Surrogate-model predictions

K(110)/NiGe(011) stack by surrogate r2SCAN+rVV10 (remark: this method has passed no lab check, and failed one on pairs that react) => interface separation energy 1.23 J/m^2
P-3m1 CaI2(0001) on Pnma InSbS3(001) by surrogate r2SCAN+rVV10 => work of separation per unit area 0.16 J/m^2